{"formula": "amorphous tellurium potassium oxynitride (Te0.91K0.09O0.369N0.997)", "xc": "ML-r²SCAN+rVV10", "remark": "a learned potential made the glass", "density [g/cm³]": 4.8}